Rb3GdCl6 features an ML-estimated melting temperature of 1118 kelvin.